Estimates for ideal, clean interfaces

Task: estimate the surrogate r2SCAN+rVV10 result for a Ru(0001) coating on CaTiO3(001) (remark: this method failed a lab check: a work of adhesion's change between two substrates).
Answer: work of separation 1.3 J m-2